Surrogate-model predictions

ML-HSE06 predicts that interstitial Li next to interstitial Cl in hexagonal GeO2 has an energy lowering upon pairing, Cl_i(0) + Li_i(+1) → Cl_i–Li_i(+1) of 0.5 eV.
ML-predicted HSE06 predicts that an Y atom occupying a B site beside C at a N site in cubic BN has a fixed-charge binding energy for C_N(0) + Y_B(+1) → C_N–Y_B(+1) of 1.64 eV.
ML-predicted HSE06 predicts that substitutional Hf on the Ga sublattice beside B replacing a Ga atom in wurtzite GaN has a binding energy (positive if they attract) (Fermi level at the valence band's top) of 0.11 eV.
ML-HSE06 predicts that the Ga_O-Li_Zr pair in monoclinic ZrO2 has an energy released by the reaction Ga_O(-2) + Li_Zr(-3) → Ga_O–Li_Zr(-5) of -0.77 eV.
ML-predicted HSE06 gives a complex of substitutional In on the C sublattice and a Ni_i interstitial in cubic diamond (C) a binding energy (Fermi level at mid-gap) of 1.81 eV.
estimated HSE06 gives P on Ge's site next to Te on Ge's site in diamond-cubic Ge in Fd-3m a binding energy (positive if they attract) (Fermi level at mid-gap) of -0.41 eV.
ML-predicted HSE06 gives a nearest-neighbor pair of an O_i interstitial and a La_Sn substitution in cassiterite (SnO2) a binding energy (positive if they attract) (Fermi level at the conduction band's bottom) of 0.09 eV.
ML-HSE06 gives the H_i defect in the first coordination shell of a single Se atom replacing O in β-Ga2O3 a binding energy of the pair in charge state +5 of -0.98 eV.
ML-estimated HSE06 predicts that the nearest-neighbour configuration of a single Ni interstitial and interstitial C in c-Si has a binding energy with pair and constituents neutral of 0.88 eV.
ML-HSE06 gives the In_Hf-N_O pair in HfO2 in Pca21 a binding energy of the pair in charge state +2 of 1.03 eV.
estimated HSE06 gives a nearest-neighbor pair of Zn in place of one Al atom and a Se_O substitution in sapphire (Al2O3) a binding energy (Fermi level at mid-gap) of 0.3 eV.
ML-predicted hybrid DFT (HSE06) predicts that a complex of an interstitial vanadium atom and an interstitial K atom in alpha-quartz SiO$_2$ in P3$_2$21 has a pairing energy (positive if bound) for E$_F$ at the CBM of 0.11 eV.